Machine-learning estimates, not calculations

[ML-estimated r2SCAN+rVV10] zinc(0001) bonded to strontium orthotitanate (001) (K2NiF4 structure) (remark: this method failed a lab check: a work of adhesion's change between two substrates): reversible work per unit area to separate the interface into two free surfaces = 0.8 J m⁻²
[ML-estimated r2SCAN+rVV10] orthorhombic ruthenium diantimonide (010) on top of hexagonal boron nitride (0001): work per unit area to separate the interface into two free surfaces = 0.36 J m⁻²
[ML-estimated r2SCAN+rVV10] P-4m2 AlInAs2(100) [zincblende (110)] on I-42m Cu2CdGeTe4(001): work per unit area to separate the interface into two free surfaces = 0.51 J m⁻²
[ML-estimated r2SCAN+rVV10] tantalum nitride (11-20) [P-62m] on top of δ-ZnCl2(010) (remark: this method failed a lab check: work of separation): work per unit area to separate the interface into two free surfaces = 0.52 J m⁻²